Formula & Symmetry & Theory & Distance to the next conduction band of its spin [eV] \\
\hline
Ca14La7Ta7V2Cl4O43 & Cc & ML-r2SCAN+U & 0.04 \\
C$_{6}$H$_{10}$PtN$_{2}$O$_{6}$Cr & P$\bar{1}$, #2 & ML-r2SCAN+rVV10 & 0.06 \\
IrZnBa$_{3}$O$_{6}$ & P$\bar{1}$, #2 & ML-DFT (r2SCAN) & 0.08 \\
Cs4Rb2Cr3F24 & P-1 & ML-DFT (r2SCAN) & 0.02 \\
Mo$_{2}$Sr$_{3}$O$_{9}$ & P$\bar{1}$, #2 & ML-DFT (r2SCAN) & 0.03 \\
BiSbCrO6 & P42nm & ML-r2SCAN+U & 0.23 \\
Pu$_{3}$TeI$_{4}$Cl$_{3}$ & Cm, #8 & ML-r2SCAN+U+rVV10 & 0.02 \\
PuNpK$_{2}$Se$_{4}$ & P2/m, #10 & ML-r2SCAN+rVV10 & 0.02 \\